# Approximate values from a learned model for possibly hypothetical materials

When orthorhombic V12IrBi3 (space group Pmmm) is calculated with ML-r2SCAN, the bulk modulus is 157 GPa. When BaAgS6 (space group P-1) is calculated with ML-r²SCAN+rVV10, the bulk modulus is 29.7 GPa. When monoclinic BaMg5P4 (space group C2/m) is calculated with ML-r²SCAN+rVV10, the bulk modulus is 54 GPa. When monoclinic CsFe2NiMoCl12 (space group P21/m) is calculated with ML-r²SCAN+U+rVV10, the bulk modulus is 17.2 GPa. We ran ML-r²SCAN+rVV10 on Nd3S2Br5 (space group Pnma) and found that its bulk modulus is 45.7 GPa. When hexagonal Li2ThIr3 (space group P6/mmm) is calculated with ML-r2SCAN, the bulk modulus is 152 GPa. When orthorhombic ordered GaSb0.5As0.5 (space group Pmn21) is calculated with ML-r²SCAN+rVV10, the bulk modulus is 63 GPa. We ran ML-r2SCAN on SrPa2O6 (space group P-3m1) and found that its bulk modulus is 165 GPa. When trigonal Li2Sr3GeSe2 (space group P-3m1) is calculated with ML-r2SCAN, the bulk modulus is 38.4 GPa. We ran ML-r2SCAN on monoclinic Na6SrMgGe6 (space group Cm) and found that its bulk modulus is 29.7 GPa. When triclinic LiNdW2O8 (space group P1) is calculated with ML-r2SCAN, the bulk modulus is 90 GPa. When trigonal CaGd2H6 (space group P-3m1) is calculated with ML-r2SCAN, the bulk modulus is 65 GPa.